Estimated by a model fitted to DFT

## o-hafnium dioxide in Pca2_1, vacancy–nitrogen complex (Va_Hf–N_O)
ML-HSE results
binding energy (positive if they attract) (Fermi level at mid-gap): -0.66 eV